Estimates for ideal, clean interfaces

Within surrogate r2SCAN+rVV10, FePd(101) [P4/mmm] on YScO3(110) [Pnma] (remark: this method failed a lab check: work of separation) is found to have a work of separation of 1.24 J/m².
TbMg(100) [Pm-3m] on BaPd(010) [Cmcm] was studied in surrogate r2SCAN+rVV10, where its work of separation equals 1.29 J/m².
LaMg(100) [Pm-3m] on Ni3P(100) [I-4] was studied in surrogate r2SCAN+rVV10, where its work of separation equals 3.28 J/m².
BaAg2(011) [Imma] on Dy(10-10) [P63/mmc] was studied in surrogate r2SCAN+rVV10, where its work of separation equals 1.43 J/m².
Pt(110) [Fm-3m] on NaCl(100) [Fm-3m] was studied in surrogate r2SCAN+rVV10 (remark: this method failed a lab check: work of separation), where its work of separation equals 0.88 J/m².
wurtzite-structured GaN(10−10) with a La(111) overlayer was studied in surrogate r2SCAN+rVV10 (remark: this method failed its lab check), where its work of separation equals 2.64 J/m².
Pt(001) on ZrSiO4(101) (zircon structure) was studied in surrogate r2SCAN+rVV10 (remark: this method failed a lab check: a work of adhesion's change between two substrates), where its work of separation equals 1.51 J/m².
I4/mmm TiAl3(112) on Cmcm Ta3N5(110) was studied in surrogate r2SCAN+rVV10 (remark: this method failed a lab check: work of separation), where its work of separation equals 1.82 J/m².